ML-r2SCAN+rVV10 predicts that a GaP (110)/LaPt2 (100) stack, fit 2 (remark: this method failed a lab check) has a work of separation of 1.90 J/m^2.